The following values are all machine-learning estimates of the named functional's results, rather than calculations or measurements. Some random noise has been added.

This section concerns a single Re atom replacing Si and the N vacancy on neighbouring sites in Si3N4, whose binding energy (neutral pair relative to its separate neutral parts, positive if bound) in ML-estimated HSE06 is 4.8 eV.
According to ML-estimated HSE06, the pair binding strength (energy by which the neutral pair lies below its separate neutral constituents) for the product of Li at an interstitial site falling into a vacancy left by a missing As atom in In0.5Ga0.5As, with In and Ga in alternate (001) planes (the real alloy is mostly random) equals about 1.1 eV.
Entry for the Hf3Si2/Si(111) interface with substitutional Ge on the Si site (remark: an idealized interface): ML-estimated r2SCAN segregation energy (best interface site versus semiconductor bulk, negative values favour pile-up) = 0.3 eV.
With the ML-estimated HSE06 functional, the complex binding energy (sum of the two neutral formation energies minus that of the neutral pair) for Hf substituting for Si paired with a substitutional Y atom at nearest-neighbour distance in Si works out to about 2.7 eV.
The ML-estimated HSE06 defect-defect binding energy for the nearest-neighbour pair of the Al_i defect and the Cl_As substitutional defect in In0.5Ga0.5As, with In and Ga in alternate (001) planes (the real alloy is mostly random) (remark: all defects neutral) is 0.6 eV.
Modelling an interstitial H atom at an interface site in the La (fcc)/SiGe(110) stack (remark: an idealized interface) with ML-estimated r2SCAN, one finds that the segregation energy (minimum dopant energy over interface sites minus its energy within the semiconductor) is about -1.6 eV.
The ML-estimated r2SCAN value of the bulk-to-interface transfer energy (dopant energy at the best interface site minus that in the semiconductor) for Bi on a host lattice site in the interfacial region of amorphous ScTaO4/Si(001) (remark: an idealized interface; a learned potential made the glass) is -0.6 eV.
The entry for a pair of adjacent defects in SiGe, ordered as zinc blende (the real alloy is random) comprising the Mn interstitial and the N-on-Ge substitution records the ML-estimated HSE06 pair stabilization energy (energy saved by combining two neutral defects into a neutral complex) as about 2.4 eV.
For reference, the ML-estimated r2SCAN work of separation after relaxation for Si-ended A15-type V3Si(111) coated with Ag(111), with a sheet density of 1.3e15 O atoms per cm² at the boundary (remark: not checked against measurements) is about 0.3 J/m².
